# Neural-network predictions for possibly hypothetical materials (not first-principles results)

Ta4W6C5 (Pbcm), (100) surface
functional: ML-DFT-r2SCAN
r²SCAN adsorption energy of F: -1.83 eV

Ti₂CoRhSb₂(010) surface (Pm, monoclinic)
functional: an ML model of the study of adsorption in HSE06+D4 (starting from r2SCAN's structures)
energy of adsorption of OH from the D4-corrected HSE06 hybrid functional: -1.79 eV